# Values estimated by a neural network

When a solid solution of boron in tungsten at a temperature of 800 K is calculated with ML-r2SCAN meta-GGA, the free energy of solute segregation to grain boundaries is -3.40 eV.

We ran ML-r2SCAN meta-GGA on MgCo2SiP9Pb3 (Cmcm) and found that its estimated bandgap energy is 0.00 eV.

When Mg3La2Si3N8 (P21/c) is calculated with ML-G0W0 with spin-orbit coupling, the estimated bandgap energy is 4.19 eV.

We ran ML-r2SCAN meta-GGA on a-Na-W-Ni (24 at.% W and 5 at.% Ni, balance Na) (remark: a learned potential made the glass; the modulus is about 15% above a fully relaxed glass's) and found that its Young's modulus is 22.7 GPa.

We ran ML-r2SCAN meta-GGA on B and Al on each other's sites in Fe2Al3Be2GeBS12 (P-1) (charge: 0) and found that its total energy change on exchanging the positions of two nearby atoms is 0.71 eV.

When non-crystalline Si-La-Sn (40 at.% La and 14 at.% Sn, balance Si) is calculated with ML-r2SCAN+rVV10 (remark: a learned potential made the glass), the formation energy per atom is -0.57 eV/atom.

When CaY2Hf2GaNi11 (Cm) is calculated with ML-DFT (PBEsol), the B_0 is 144 GPa.

We ran an ML model of the bands' velocities (r2SCAN, with PBEsol's spin-orbit correction) on Nb6Ge3N (R3) and found that its Drude plasma frequency calculated with r2SCAN is 2.71 eV.

When ZnS(001) covered by Ti3Ir is calculated with ML-r2SCAN with HSE06 band edges (remark: this method failed a lab check), the Schottky barrier Φ_n is 1.07 eV.

We ran ML-r2SCAN+rVV10 with HSE06 band edges on 1L α-In2Se3 (octahedral In down) contacted by Nb(110) (remark: this method failed a lab check) and found that its Schottky barrier Φ_n is 0.37 eV.

We ran ML-r2SCAN meta-GGA on TbYZnTe4 (P-1) and found that its modulus of elasticity in shear is 19.4 GPa.

When M-terbium orthotantalate is calculated with ML-r2SCAN meta-GGA (remark: 4f levels left out), the estimated bandgap energy is 4.70 eV.

When Rb4GeS4 (P42/nmc) is calculated with ML-r2SCAN+rVV10, the electron band mass is 0.52 m₀.

We ran ML-r2SCAN meta-GGA on a (101) slab of AlMn8 (I4/mmm) and found that its work function φ is 3.80 eV.

We ran ML-r2SCAN+rVV10 on AgScSe2 (P-3m1) and found that its modulus of elasticity in shear is 22.3 GPa.

We ran ML-r2SCAN+rVV10 with HSE06 band edges on AlAs(110) [F-43m] deposited on ThNiSn(110) [F-43m] and found that its valence-band offset (AlAs minus ThNiSn) is -0.85 eV.

When the junction between β-Al1.25In0.25Ga0.5O3 and β-(AlxGa1−x)2O3 (x = 0.25) on a (001) β-Al1.5In0.25Ga0.25O3 substrate is calculated with an ML model of a dielectric-dependent hybrid with spin–orbit coupling (remark: this method failed a lab check), the conduction-band offset (β-Al0.5Ga1.5O3 minus β-Al1.25In0.25Ga0.5O3) is -0.24 eV.

When a (001) slab of Cd2AlGe2Sb2As3 (C2/m) is calculated with ML-r2SCAN+D4, the surface energy per unit area is 0.56 J/m².

When a solid solution of magnesium in silver at a temperature of 800 K is calculated with ML-r2SCAN meta-GGA, the free energy of solute segregation to grain boundaries is -0.13 eV.

We ran ML-r2SCAN meta-GGA on the (100) surface of H27NS26 (F-43m) and found that its surface energy per unit area is 0.10 J/m².

When O in Au at 700 K is calculated with ML-r2SCAN meta-GGA, the free energy of solute segregation to grain boundaries is -0.36 eV.

When Al4Ge5O10 (P-1) is calculated with ML-r2SCAN meta-GGA, the B_0 is 91 GPa.

We ran ML-r2SCAN meta-GGA on Cu15Si24Sb (P3m1) and found that its modulus of elasticity in shear is 52 GPa.

When a dilute Zr solute in α-aluminium is calculated with ML-r2SCAN meta-GGA, the heat of solution ΔH_sol from the pure element is -1.31 eV.